Machine-learning estimates, not calculations

{"compound": "elemental silicon", "system": "monovacancy paired with interstitial Fe", "method": "ML-estimated hybrid DFT (HSE06)", "remark": "shallow levels aren't counted", "transition level above valence band (0/-1) [eV]": 0.81}
{"compound": "monoclinic HfO2", "space_group": "P21/c", "system": "Ca on Hf's site next to Te on O's site", "method": "ML-estimated hybrid DFT (HSE06)", "remark": "shallow levels aren't counted", "transition level above valence band (+4/+2) [eV]": 1.41}
{"compound": "alpha-aluminum(III) oxide", "space_group": "No. 167", "system": "F on the O site paired with Se on the O site", "method": "ML-predicted hybrid DFT (HSE06)", "remark": "shallow levels aren't counted", "transition level above valence band (+1/-1) [eV]": 7.14}
{"compound": "ordered Hf0.5Zr0.5O2", "space_group": "No. 7", "system": "Re on the Zr site paired with Zn on the Hf site, ordered mixed crystal", "method": "ML-hybrid DFT (HSE06)", "remark": "shallow levels aren't counted", "transition level above valence band (-3/-4) [eV]": 5.14}